Surrogate-model predictions

Formula; Symmetry; System; Method; Result
ferroelectric orthorhombic hafnium(IV) oxide; -; Ag_Hf–Ag_Hf center; ML-predicted HSE06; binding energy (positive if they attract) (Ag_Hf(-1) + Ag_Hf(-1) → Ag_Hf–Ag_Hf(-2)) 0.84 eV
θ-aluminum(III) oxide; -; Na_i–Fe_i center; ML-estimated HSE06; binding energy (positive if they attract) (between neutral defects) 0.48 eV
AlN (aluminium nitride); -; P_N–O_N center; ML-predicted HSE06; binding energy (positive if they attract) (O_N(+1) + P_N(0) → O_N–P_N(+1)) 0.07 eV
beta-Ga2O3; C2/m; Zr on Ga's site next to interstitial vanadium (V, which isn't a vacancy); estimated HSE06; binding energy (positive if they attract) (Fermi level at the conduction band's bottom) 0.16 eV